W in the Al matrix (T = 650 K) by ML-r2SCAN meta-GGA → ΔG<sub>seg</sub> (bulk → GB) -0.35 eV
Mg<sub>5</sub>GeBr<sub>12</sub> [C2/m] by ML-r²SCAN+rVV10 → electron band mass 0.95 m_e
NbLiO<sub>3</sub> [Cmcm] by ML-r2SCAN meta-GGA → r2SCAN high-frequency relative permittivity 5.20
Pb<sub>3</sub>RbCl<sub>7</sub> [C2/m] by ML-r²SCAN+rVV10 → valence-band hole effective mass 2.14 m_e